Estimates for ideal, clean interfaces

[ML-predicted r2SCAN+rVV10] film of Nb2Se(001) on Rb2SnCl6(100) (remark: this method failed a lab check: work of separation): work of separation = 0.4 J/m²
[ML-predicted r2SCAN+rVV10] film of Al(111) on HgCdO2(11-1) (remark: this method failed a lab check: work of separation): work of separation = 2.6 J/m²
[ML-predicted r2SCAN+rVV10] CuPd(110)–YB-terminated aluminium diboride-type YB2(11−21) interface (remark: this method has passed no lab check, and failed one on pairs that react): work of separation = 3.6 J/m²
[ML-predicted r2SCAN+rVV10] film of FeCo(110) on Re(10-10): work of separation = 4.7 J/m²
[ML-predicted r2SCAN+rVV10] film of hexagonal NbN(10-12) on BaZrO3(100) (remark: this method failed a lab check: work of separation): work of separation = 2.5 J/m²
[ML-predicted r2SCAN+rVV10] film of HfRu(100) on V3Si(110): work of separation = 5.3 J/m²
[ML-predicted r2SCAN+rVV10] Pnma SrNbO3(010) on F-43m GaP(110) (remark: this method failed a lab check: work of separation): work of separation = 1.2 J/m²
[ML-predicted r2SCAN+rVV10] film of SrSn(111) on Mo2GaC(0001): work of separation = 2.7 J/m²
[ML-predicted r2SCAN+rVV10] film of YGe(111) on Tb(10-11): work of separation = 2.1 J/m²
[ML-predicted r2SCAN+rVV10] P63/mmc Be(0001) on P-1 Bi4O7(010) (remark: this method failed a lab check: work of separation): work of separation = 1 J/m²
[ML-predicted r2SCAN+rVV10] film of Ag(111) on ZrSe3(001) (remark: this method failed a lab check: work of separation): work of separation = 0.9 J/m²
[ML-predicted r2SCAN+rVV10] film of Pb3O4(110) on Li2CeP2(0001): work of separation = 0.8 J/m²
[ML-predicted r2SCAN+rVV10] film of PtSi(100) on Li3N(10-10) (remark: this method failed a lab check: work of separation): work of separation = 2.5 J/m²
[ML-predicted r2SCAN+rVV10] film of TiAl3(101) on RuAl(111): work of separation = 5.8 J/m²
[ML-predicted r2SCAN+rVV10] film of La2BiO2(101) on FeAl6(001): work of separation = 1.6 J/m²
[ML-predicted r2SCAN+rVV10] Sn(100) on PbO(001) (litharge structure) (remark: this method failed a lab check: a work of adhesion's change between two substrates): work of separation = 0.4 J/m²
[ML-predicted r2SCAN+rVV10] film of IrGe4(10-10) on Ti2AlN(0001): work of separation = 4 J/m²
[ML-predicted r2SCAN+rVV10] P4/mbm V3B2(100) on P-3m1 Ag2BaS2(10-11) (remark: this method failed a lab check: work of separation): work of separation = 2.3 J/m²
[ML-predicted r2SCAN+rVV10] film of TiB(101) on TiN(100): work of separation = 3 J/m²
[ML-predicted r2SCAN+rVV10] film of TiC(100) on InAs(100) (remark: this method failed a lab check: work of separation): work of separation = 1.1 J/m²
[ML-predicted r2SCAN+rVV10] film of ZrSiS(001) on Gd2BiO2(103): work of separation = 0.9 J/m²
[ML-predicted r2SCAN+rVV10] film of SrTl(110) on KDyS2(10-14) (remark: this method failed a lab check: work of separation): work of separation = 0.9 J/m²
[ML-predicted r2SCAN+rVV10] Fm-3m Au(100) on Pnnm CuSe2(010): work of separation = 1 J/m²
[ML-predicted r2SCAN+rVV10] Pb(111)–TiSi2(010) (C49 type) interface (remark: this method has passed no lab check, and failed one on pairs that react): work of separation = 1.3 J/m²
[ML-predicted r2SCAN+rVV10] film of Au2O3(010) on Ba3SiO5(110): work of separation = 2.3 J/m²
[ML-predicted r2SCAN+rVV10] Fm-3m NiSi2(111) on Fm-3m Na2S(111) (remark: this method failed a lab check: work of separation): work of separation = 0.4 J/m²
[ML-predicted r2SCAN+rVV10] film of Ni3N(11-21) on NaCl(100) (remark: this method failed a lab check: work of separation): work of separation = 0.5 J/m²
[ML-predicted r2SCAN+rVV10] film of LaPb3(100) on HoRh(110): work of separation = 1.9 J/m²
[ML-predicted r2SCAN+rVV10] film of cubic TaN(100) on TbZn(111): work of separation = 2.4 J/m²
[ML-predicted r2SCAN+rVV10] film of Li(100) on MgH2(100) (remark: this method failed a lab check: work of separation): work of separation = 0.6 J/m²
[ML-predicted r2SCAN+rVV10] film of SrMg(110) on cubic LaAlO3(110) (remark: this method failed a lab check: work of separation): work of separation = 1.2 J/m²
[ML-predicted r2SCAN+rVV10] Im-3m Fe(110) on Fd-3m NdPt2(100): work of separation = 3.5 J/m²